These calculated values have been blurred a little, so none is exact.

The approximate hybrid DFT (HSE06) result for the binding energy (positive if they attract) (between neutral defects) of In incorporated on the Ga sublattice next to a Ga interstitial in α-GaN is about 0.56 eV.
For a B-on-N antisite next to a N vacancy defect in hexagonal BN, the binding energy (positive if they attract) (between neutral defects) expected from approximate hybrid DFT (HSE06) is 1.46 eV.
Our approximate hybrid DFT (HSE06) estimate of the binding energy (positive if they attract) (between neutral defects) for Al incorporated on the Si sublattice next to a C-on-Si antisite in 4H-SiC is 0.30 eV.
This section concerns F incorporated on the O sublattice next to Mg incorporated on the Hf sublattice in ordered Hf₀.₅Zr₀.₅O₂ (No. 7, an ordered alloy) (remark: the host may rearrange around Mg_Hf(0)), whose binding energy (positive if they attract) (between neutral defects) in approximate hybrid DFT (HSE06) is about 5.05 eV.
The binding energy (positive if they attract) (between neutral defects) obtained with approximate hybrid DFT (HSE06) for Ga incorporated on the Si sublattice next to H in an interstitial position in zincblende Si₀.₅Ge₀.₅ (No. 216, an ordered alloy) is about 1.46 eV.
Evaluating the binding energy (positive if they attract) (between neutral defects) for Nb on Zr's site next to Sc on Zr's site in monoclinic ZrO2 (P21/c) with approximate hybrid DFT (HSE06) gives 4.1 eV.
Density functional theory with approximate hybrid DFT (HSE06) puts the binding energy (positive if they attract) (between neutral defects) for an aluminum–oxygen divacancy in alpha-Al₂O₃ (No. 167) (remark: v_Al can rearrange into a lower defect) at 7.16 eV.
The approximate hybrid DFT (HSE06) binding energy (positive if they attract) (between neutral defects) for Cd incorporated on the Ga sublattice next to Te incorporated on the P sublattice in zincblende GaP (No. 216) is about 2.94 eV.
